Surrogate-model predictions

At the ML-predicted DFT-HSE06 level, Cl migration by the vacancy mechanism in ZrO2 (P42/nmc) (tetragonal, on O's site, paired with a vacancy of O, charge -1) shows a migration barrier of 2.89 eV.